README: all listed values are machine-learned estimates of what the stated method would give and should not be cited as calculations or measurements. Some random noise has been added.

Here the neutral-state binding energy for the Hf_i defect directly beside the B interstitial in silicon is given by ML-predicted HSE06 as 2.39 eV.
At the ML-predicted HSE06 level, the defect-defect binding energy for the Co-on-Si substitution and Se substituting for Si on neighbouring sites in silicon (remark: all defects neutral) is 2.3 eV.
Checked the ML-predicted HSE06 total cluster binding energy for a cluster of one Si and two C substituted next to a vacancy in Ge (remark: all defects neutral) and got 0.5 eV.
Our ML-predicted HSE06 estimate of the binding energy (separated minus paired, all defects neutral) for Ru occupying one Ge site and the In-on-Ge substitution in adjacent positions in the SiGe lattice is about 0.3 eV.
Here the complex binding energy (sum of the two neutral formation energies minus that of the neutral pair) for the nearest-neighbour pair of Ag at an interstitial site and Se at a site normally held by Ge in germanium is given by ML-predicted HSE06 as 0.70 eV.
The ML-predicted HSE06 binding energy (neutral pair relative to its separate neutral parts, positive if bound) for S substituting for Si paired with the Na_Si substitutional defect at nearest-neighbour distance in Si is 3.3 eV.
In the ML-predicted HSE06 description of the SP3V complex in germanium, the total binding energy (energy released on assembling the neutral cluster from isolated neutral defects) is about 6.7 eV.
Question: For a pair of adjacent defects in Si (Fd-3m) comprising the Zr_i defect and an interstitial B atom, what is the complex binding energy (sum of the two neutral formation energies minus that of the neutral pair) in ML-predicted HSE06? Answer: 1.8 eV.
In the case of an extra Zn atom between lattice sites adjacent to Nb on the Si sublattice in SiGe, ordered as zinc blende (the real alloy is random), the defect-pair binding energy (all species neutral, positive for attraction) from ML-predicted HSE06 is 3.0 eV.
The ML-predicted HSE06 functional places the sequential binding energy (energy with which the preformed neutral cluster holds one further neutral interstitial) for interstitial N trapped by a complex of one vacancy and two Sb on adjoining lattice sites in germanium at 2.3 eV.
ML-predicted HSE06 | one Hf atom in an interstitial position attached to a cluster of two Te substituted next to a vacancy in Si (Fd-3m) (remark: all defects neutral) | binding energy of the added interstitial | 2.3 eV
Checked the ML-predicted HSE06 defect-defect binding energy for the Fe interstitial directly beside vanadium on a host lattice site in germanium (remark: all defects neutral) and got 1.6 eV.
Here the total complex binding energy (summed formation energies of the neutral constituents minus that of the neutral cluster) for the vacancy-dopant cluster CN3V in germanium is given by ML-predicted HSE06 as 5.88 eV.
The predicted pairwise binding energy for the nearest-neighbour pair of the Pd interstitial and one Sb atom in place of a host Si atom in SiGe, ordered as zinc blende (the real alloy is random) (remark: all defects neutral), using ML-predicted HSE06, is 0.65 eV.
Turning to a single Co atom replacing Si as a nearest neighbour of the Se_Si substitutional defect in Si (Fd-3m), the ML-predicted HSE06 pairing energy (isolated neutral defects minus neutral pair, positive if bound) amounts to 2.6 eV.
In this work, the vacancy-dopant cluster binding energy (amount by which the neutral cluster lies below all its isolated neutral parts) for a complex of one vacancy and four Bi on adjoining lattice sites in germanium at the ML-predicted HSE06 level is 6.4 eV.
The ML-predicted HSE06 data give the total association energy (energy released when the vacancy and all dopants come together, all species neutral) for the Ga2SeV complex in Si (Fd-3m) as 5.2 eV.
For the defect binding energy (pair and separate parts all uncharged, positive means bound) of a single Zn atom replacing Ge immediately neighbouring one O atom in an interstitial position in Ge (Fd-3m), ML-predicted HSE06 yields 0.19 eV.
